Surrogate-model predictions

## Rh (space group Fm-3m), Pd_Rh bound to a nearest-neighbour Rh vacancy, fcc
ML-r2SCAN results
migration barrier: 1.83 eV

## GaAs (space group F-43m), interstitial O in charge state -2, zinc-blende
ML-estimated r2SCAN results
long-range migration barrier: 1.79 eV

## Cu2O, Co interstitial in the +1 charge state, cuprite
ML-r2SCAN results
kinetic barrier to long-range diffusion: 0.64 eV

## La2O3, interstitial Pd atoms in the +1 charge state, hexagonal
ML-r2SCAN results
diffusion barrier: 0.78 eV

## Si2N2O, C interstitial with charge 0, orthorhombic
surrogate r2SCAN results
migration barrier: 1.93 eV

## silicon, Ti_Si–V_Si complex with charge +1
ML-estimated r2SCAN results
kinetic barrier to long-range diffusion: 2 eV

## InP, interstitial vanadium diffusion, +3 charge state
estimated HSE results
migration barrier: 1.42 eV

## SiC (space group F-43m), substitutional Zn on the Si sublattice diffusing with a Si vacancy with charge +2, 3C
ML-predicted r2SCAN results
activation energy for migration: 4.67 eV

## CdTe (space group F-43m), Sr in interstitial configuration in charge state +2, zinc-blende
ML-estimated r2SCAN results
diffusion barrier: 1.11 eV

## AlN (space group P63mc), migration of interstitial Ru, wurtzite, charge 0
ML-r2SCAN results
hopping barrier for long-range diffusion: 1.55 eV

## polar orthorhombic HfO2, Y_Hf-V_Hf pair [-5]
ML-estimated r2SCAN results
kinetic barrier to long-range diffusion: 2.87 eV

## BeO (space group P63mc), Ta substituting Be and migrating via a Be vacancy [+1], wurtzite
estimated r2SCAN results
migration barrier: 2.72 eV